Estimated by a model fitted to DFT

compound & method & W_sep [J m-2] \\
\hline
V3B4(112)/AuSn(10-11) interface & ML-estimated r2SCAN+rVV10 & 2.29 \\
P4/nmm ZrS(001) on P4/mmm BaNb4O6(100) & ML-estimated r2SCAN+rVV10 & 1.68 \\